Machine-learning estimates, not calculations

cubic V3Sn(110) on an orthorhombic Ca2SiO4(100) substrate / estimated r²SCAN+rVV10 (remark: this method failed a lab check: work of separation) / work of separation: 1.9 J/m²
cubic YZn(111) on a tetragonal SrGa4(112) substrate / estimated r²SCAN+rVV10 / work of separation: 1.9 J/m²
fcc Au(100) on a hexagonal Zr3Al3C5(0001) substrate / estimated r²SCAN+rVV10 / work of separation: 3.1 J/m²
trigonal SnS2(0001) on a trigonal La2O2S(0001) substrate / estimated r²SCAN+rVV10 / work of separation: 0.3 J/m²